Estimates from a network trained on simulations for known or invented materials (not first-principles results)

When the (111) facet of Zr2TiN4 in P2/m is calculated with ML-r²SCAN, the ionization energy is 4.53 eV. We ran ML-r2SCAN+rVV10 on amorphous Zr43Mo25Si17Ti15 oxide (remark: a learned potential made the glass) and found that its formation energy is -3.09 eV/atom. We ran ML-r²SCAN on a dilute Ba solute in Cu and found that its heat of solution from its element is 4.31 eV. We ran an ML model of a dielectric-dependent hybrid+SOC on β-Ga2O3/β-Al1.5Ga0.5O3 on β-AlIn0.25Ga0.75O3(−201) (remark: this method failed a lab check) and found that its electron barrier from the first layer into the second is 1.22 eV.